Rough figures, taken from calculations and perturbed at random

sapphire (Al₂O₃), Mg_Al-v_O pair by approximate HSE06 hybrid DFT -> transition level ε(0/+) measured down from the CBM 4.64 eV
wurtzite BeO, v_Be-v_O pair by approximate HSE06 hybrid DFT -> transition level ε(2-/-) measured down from the CBM 3.93 eV